ML-r2SCAN+rVV10 predicts that CuAsS4 (C2/m) (remark: without LO-TO splitting) has a highest Γ-point phonon frequency of 403 cm^-1.